Properties predicted by machine learning (not simulated directly):

Task: estimate the ML-r2SCAN+rVV10 result for F-43m CdS(110) on P63/mmc Ti2GaN(0001) (remark: this method failed a lab check).
Answer: W_sep 3.06 J m⁻²